Read every value below as a machine-learned estimate of what the stated method would give, not as a calculation or measurement. Some random noise has been added.

The value we adopt for the surrogate HSE06 defect-defect binding energy of the nearest-neighbour pair of one Zr atom in place of a host B atom and one W atom in an interstitial position in bulk hexagonal BN (remark: all defects neutral) is about 1.7 eV.
Turning to the nearest-neighbour configuration of Sb at a site normally held by La and interstitial Cr in hexagonal La2O3, the surrogate HSE06 binding energy (energy released when two neutral defects form a neutral pair) amounts to 2.3 eV.
The entry for Si on the Ge sublattice in the first coordination shell of an interstitial N atom in rutile GeO2 records the surrogate HSE06 pair binding energy (neutral charge states, negative if unbound) as about 0.59 eV.
Property: association energy (energy released on pairing, with all species neutral); system: the Sc_i defect directly beside a single Al atom replacing Mo in bulk 2H-MoS2; surrogate HSE06 value: 1.9 eV.
In the surrogate HSE06 description of substitutional Mn on the Hf site adjacent to an extra Hf atom between lattice sites in Hf0.5Zr0.5O2 in hafnia's polar orthorhombic form, with Hf and Zr in alternate (001) planes, the pair binding energy (energy of the isolated neutral defects minus that of the neutral pair) is 6.8 eV.
Going by surrogate HSE06, the defect binding energy (pair and separate parts all uncharged, positive means bound) for a single Sb atom replacing O and P on the O sublattice side by side in rutile SnO2 should be 1.1 eV.
The surrogate HSE06 value of the binding energy (separated minus paired, all defects neutral) for HfZrO4 with one Se atom in place of a host O atom sitting right next to the H interstitial is -0.18 eV.
For a system consisting of zinc-blende ZnSe with substitutional Ru on the Zn site sitting right next to substitutional Cl on the Se site, the surrogate HSE06 neutral-pair binding energy is 0.8 eV.
In surrogate HSE06, the pairing energy (isolated neutral defects minus neutral pair, positive if bound) associated with Re substituting for Zr directly beside Bi substituting for O in monoclinic ZrO2 is about 1.58 eV.
The value we adopt for the surrogate HSE06 binding energy (energy released when two neutral defects form a neutral pair) of the first-neighbour pair formed by Ga occupying one C site and a substitutional Sb atom in diamond is 2.6 eV.
The surrogate HSE06 number for the binding energy (neutral pair relative to its separate neutral parts, positive if bound) of the nearest-neighbour configuration of Si at a site normally held by Be and La occupying one Be site in BeO (P63mc) is -0.5 eV.
For the S vacancy in the first coordination shell of As substituting for Mo in monolayer MoS2, surrogate HSE06 gives the binding energy (separated minus paired, all defects neutral) as about 2.5 eV.
